ML-r2SCAN+rVV10 gives orthorhombic antiperovskite Ba3GeO(010)/tetragonal AgLaOS(102) (remark: this method failed a lab check) a work of separation per unit area of 1.1 J m⁻².

ML-r2SCAN+rVV10 predicts that orthorhombic Pd3Te2(021)/tetragonal Si3Ge(110) [diamond structure (100)] (remark: this method failed a lab check) has a work of separation per unit area of 2.3 J m⁻².

ML-r2SCAN+rVV10 predicts that orthorhombic iron diselenide (010)/trigonal hafnium disulfide (0001) (remark: this method failed a lab check) has a work of separation per unit area of 0.3 J m⁻².

ML-r2SCAN+rVV10 predicts that cubic Pd16S7(110)/cubic strontium sulfide (100) (remark: this method failed a lab check) has a work of separation per unit area of 1.3 J m⁻².

ML-r2SCAN+rVV10 gives CuAu-type NbIr(100)/L12-ordered CuAu3(110) (remark: this method failed a lab check) a work of separation per unit area of 4.1 J m⁻².

ML-r2SCAN+rVV10 gives body-centered tetragonal protactinium(101)/orthorhombic titanium digermanide (111) (remark: this method failed a lab check) a work of separation per unit area of 3.1 J m⁻².

ML-r2SCAN+rVV10 gives tetragonal tin(IV) fluoride (001)/hexagonal magnesium(10-10), fit 2 (remark: this method failed a lab check) a work of separation per unit area of 3.0 J m⁻².

ML-r2SCAN+rVV10 gives cubic lithium sulfide (111)/t-HfO2(101) (remark: this method failed a lab check) a work of separation per unit area of 0.6 J m⁻².

ML-r2SCAN+rVV10 gives P-43m Cu3NbSe4(110) on R-3m NaYS2(0001) (remark: this method failed a lab check) a work of separation per unit area of 0.8 J m⁻².

ML-r2SCAN+rVV10 predicts that I4/mmm In(001) on I41/amd NbBO4(110) (remark: this method failed a lab check) has a work of separation per unit area of 0.6 J m⁻².

ML-r2SCAN+rVV10 gives I41/amd TiO2(112) on P-4m2 CdZnTe2(100) [zincblende (110)] (remark: this method failed a lab check) a work of separation per unit area of 0.3 J m⁻².

ML-r2SCAN+rVV10 gives tetragonal yttrium phosphate (100)/pyrite copper disulfide (100) (remark: this method failed a lab check) a work of separation per unit area of 0.5 J m⁻².